Estimated by a model fitted to DFT

Calculations on the Cl_C substitutional defect next to the N interstitial in 4H-SiC with surrogate HSE06 yield a fixed-charge binding energy (q = +1) of 2.05 eV.
Calculations on substitutional F on the O site in the first coordination shell of As occupying one Zn site in InGaZnO4 (space group P2/m) (an ordered alloy) with ML-HSE06 yield a neutral complex dissociation energy of -0.11 eV.
Calculations on B on Al's site next to C on Al's site in alpha-Al2O3 with estimated HSE06 yield an energy lowering upon pairing, B_Al(+1) + C_Al(+1) → B_Al–C_Al(+2) of 1.04 eV.
Calculations on an As_O substitution next to an O_i interstitial in alpha-quartz SiO2 with estimated HSE06 yield a binding energy at E_F = the conduction band's bottom of -0.72 eV.
Calculations on Be substituting for Ge paired with a vacant Ge site in SiGe, ordered as zinc blende (the real alloy is random) with ML-HSE06 yield an association energy for Be_Ge(-2) + v_Ge(0) → Be_Ge–v_Ge(-2) of 0.34 eV.
With estimated HSE06, we obtain for the Mn_i-O_i complex in β-Ga2O3 a binding energy (positive if they attract) (Mn_i(+1) + O_i(-1) → Mn_i–O_i(0)) of 2 eV.
With surrogate HSE06, we obtain for a nearest-neighbor pair of a Cu_i interstitial and a Be atom occupying a B site in c-BN a binding energy (positive if they attract) (Fermi level at the valence band's top) of 2.13 eV.
Calculations on a nearest-neighbor pair of rhenium on the zirconium site and sodium in place of one zirconium atom in monoclinic ZrO2 with surrogate HSE06 yield a binding energy (positive if they attract) (Na_Zr(-3) + Re_Zr(+1) → Na_Zr–Re_Zr(-2)) of 0.85 eV.
Calculations on a complex of Al in place of one Sn atom and a Mo_Sn substitution in rutile SnO2 (space group P42/mnm) with ML-HSE06 yield a binding energy associated with Al_Sn(-1) + Mo_Sn(+1) → Al_Sn–Mo_Sn(0) of 0.57 eV.
Calculations on a complex of a Se_As substitution and a W_Ga substitution in zinc-blende GaAs with ML-HSE06 yield a pair binding energy for a Fermi level at mid-gap of 0 eV.
Calculations on As on N's site next to Si on Al's site in wurtzite AlN (space group P63mc) with ML-HSE06 yield a binding energy of the pair in charge state +1 of 0.35 eV.
Calculations on an Y_Zn substitution beside a magnesium atom occupying a zinc site in wurtzite ZnO with ML-predicted HSE06 yield a defect-pair binding energy for Mg_Zn(0) + Y_Zn(+1) → Mg_Zn–Y_Zn(+1) of 0.01 eV.
Calculations on Ba replacing a Hf atom paired with Li substituting for Hf in monoclinic HfO2 with ML-estimated HSE06 yield a reaction energy gain for Ba_Hf(-2) + Li_Hf(-1) → Ba_Hf–Li_Hf(-3) of 1.66 eV.
With ML-predicted HSE06, we obtain for the K_In-Ti_In pair in cubic In2O3 a complex binding energy with E_F at the host's own trapped hole's level of 0.18 eV.
With ML-HSE06, we obtain for the first-neighbour pair formed by C at a site normally held by Si and the Mg-on-Si substitution in silicon a binding energy (positive if they attract) (C_Si(0) + Mg_Si(0) → C_Si–Mg_Si(0)) of 1.08 eV.
With ML-predicted HSE06, we obtain for Y at a Cd site next to interstitial K in zinc-blende CdTe a E_B (neutral) of -0.26 eV.
Calculations on the Cd_Hf-La_Hf pair in Hf0.5Zr0.5O2 in hafnia's polar orthorhombic form, with Hf and Zr in alternate (001) planes with ML-estimated HSE06 yield a binding energy (positive if they attract) (Cd_Hf(+1) + La_Hf(+1) → Cd_Hf–La_Hf(+2)) of 0.6 eV.
With estimated HSE06, we obtain for magnesium replacing a zinc atom next to the zinc vacancy in zinc-blende ZnS a neutral-state association energy of 0.21 eV.
With surrogate HSE06, we obtain for Be on Sn's site next to Y on Sn's site in litharge-type SnO a complex binding energy with E_F at mid-gap of 0.33 eV.
With ML-estimated HSE06, we obtain for nitrogen replacing an oxygen atom paired with interstitial carbon in rock-salt MgO a binding energy (positive if they attract) (Fermi level at the conduction band's bottom) of -0.56 eV.
With ML-HSE, we obtain for a defect pair of gallium-site titanium and vanadium at an interstitial site in GaN a binding energy (positive if they attract) (between neutral defects) of 1 eV.
Calculations on the nearest-neighbour configuration of one N atom in place of a host As atom and a single Si atom replacing As in CuAu-I ordered InGaAs2 (space group P-4m2) (an ordered alloy) with estimated HSE06 yield a binding energy of the pair in charge state -1 of 0.02 eV.
With ML-HSE06, we obtain for C on the Ga sublattice directly beside P occupying one Sb site in zinc-blende GaSb a binding energy at E_F = the valence band's top of -0.2 eV.
With ML-estimated HSE06, we obtain for a complex of bromine at a sulfur site and interstitial hydrogen in 2H-MoS2 a charge-neutral pair binding energy of 0.95 eV.
Calculations on a complex of Zn substituting for Ga and the Ta_Ga substitutional defect at nearest-neighbour separation in zinc-blende GaP (space group F-43m) with ML-predicted HSE06 yield a binding energy with the Fermi level at the conduction band's bottom of 0.07 eV.
Calculations on the first-neighbour pair formed by Be substituting for Zr and N substituting for O in zircon, ZrSiO4 with surrogate HSE06 yield a pair binding energy at total charge -3 of -0.81 eV.
Calculations on Ba substituting for Ti paired with C in place of one O atom in tetragonal SrTiO3 (space group I4/mcm) with ML-estimated HSE06 yield a binding energy of the complex formed via Ba_Ti(-2) + C_O(+4) → Ba_Ti–C_O(+2) of 0.99 eV.
With ML-predicted HSE06, we obtain for the nearest-neighbour configuration of the N_O substitutional defect and an interstitial Cl atom in rutile GeO2 an association energy for N_O(-1) + Cl_i(+1) → N_O–Cl_i(0) of 1.5 eV.
With surrogate HSE06, we obtain for a P atom occupying an O site beside Mn on the Ce site in ceria (CeO2) (space group Fm-3m) a binding energy (positive if they attract) (Mn_Ce(-1) + P_O(+5) → Mn_Ce–P_O(+4)) of 2.84 eV.
Calculations on Cu on C's site next to S on C's site in diamond with ML-estimated HSE06 yield a neutral-state association energy of 6.5 eV.
With surrogate HSE06, we obtain for Al occupying one Sc site next to interstitial Cr in bixbyite Sc2O3 a pair binding energy for a Fermi level at the conduction band's bottom of 0.71 eV.
With surrogate HSE06, we obtain for Br on the O sublattice next to substitutional Ca on the Ti site in anatase TiO2 (space group I41/amd) a complex binding energy for total charge -1 of 0.33 eV.